Machine-learning estimates, not calculations

## GaBO3 (10-14) (R-3c) with a RuB2 (001) (Pmmn) overlayer
ML-predicted r2SCAN+rVV10 results
remark: this method failed a lab check: work of separation
work of separation: 1.38 J/m^2

## MgPd (110) (Pm-3m) with a W (100) (Im-3m) overlayer
ML-predicted r2SCAN+rVV10 results
work of separation: 3.36 J/m^2

## LaSF (001) (P4/nmm) with a MoN (11-20) (P63mc) overlayer
ML-predicted r2SCAN+rVV10 results
remark: this method failed a lab check: work of separation
work of separation: 1.34 J/m^2

## Li3N (11-20) (P6/mmm) with an Al (100) (Fm-3m) overlayer
ML-predicted r2SCAN+rVV10 results
remark: this method failed a lab check: work of separation
work of separation: 2.03 J/m^2

## Bi12GeO20 (100) (I23) with a Pd (111) (Fm-3m) overlayer
ML-predicted r2SCAN+rVV10 results
remark: this method failed a lab check: work of separation
work of separation: 1.34 J/m^2

## BiOI (001) (P4/nmm) with an AgLaOS (001) (P4/nmm) overlayer
ML-predicted r2SCAN+rVV10 results
work of separation: 0.68 J/m^2

## Mg (0001) (P63/mmc) with a Pt2B (0001) (P63/mmc) overlayer
ML-predicted r2SCAN+rVV10 results
work of separation: 3.51 J/m^2

## Cmcm YGe3(010) on I-42d CuInSe2(110)
ML-predicted r2SCAN+rVV10 results
remark: this method failed a lab check: work of separation
work of separation: 1.67 J/m^2

## I41md NbAs(103) on Fm-3m VN(100)
ML-predicted r2SCAN+rVV10 results
work of separation: 1.41 J/m^2

## C2/c Ta6S(100) on P63/mmc Pt2B(0001)
ML-predicted r2SCAN+rVV10 results
work of separation: 4.05 J/m^2

## Fm-3m Ir(100) on P21/c NdSe2(100)
ML-predicted r2SCAN+rVV10 results
remark: this method failed a lab check: work of separation
work of separation: 2.36 J/m^2

## Pm-3n Mo3Ge(100) on Cmcm ZrGe2(010)
ML-predicted r2SCAN+rVV10 results
work of separation: 3.27 J/m^2